Estimates for ideal, clean interfaces

At the ML-estimated r2SCAN+rVV10 level, a hexagonal Zr(10-11)/hexagonal WS₂(0001) junction (remark: this method failed a lab check: work of separation) shows a work of separation per unit area of 1.97 J/m2. According to ML-estimated r2SCAN+rVV10, a cubic LaPd₃(100)/hexagonal Hf(10-11) junction has a work of separation per unit area of 4.6 J/m2. At the ML-estimated r2SCAN+rVV10 level, a hexagonal WC(10-10)/orthorhombic LaYO₃(100) junction (remark: this method failed a lab check: work of separation) shows a work of separation per unit area of 1.71 J/m2. At the ML-estimated r2SCAN+rVV10 level, an orthorhombic HfSi₂(010)/MgCu2-type ZrW₂(110) junction shows a work of separation per unit area of 4.64 J/m2. At the ML-estimated r2SCAN+rVV10 level, a cubic LuMg(110)/cubic CdF₂(110) junction (remark: this method failed a lab check: work of separation) shows a work of separation per unit area of 3.6 J/m2. At the ML-estimated r2SCAN+rVV10 level, a cubic Nb₃Ge(110)/cubic BaTe(100) junction (remark: this method failed a lab check: work of separation) shows a work of separation per unit area of 1.14 J/m2. At the ML-estimated r2SCAN+rVV10 level, Fm-3m HfC(100) on P6222 NbSi2(10-10) shows a work of separation per unit area of 2.63 J/m2. According to ML-estimated r2SCAN+rVV10, a W5Si3-type V₅Si₃(110)/rhombohedral RbTbSe₂(10-14) junction (remark: this method failed a lab check: work of separation) has a work of separation per unit area of 1.32 J/m2.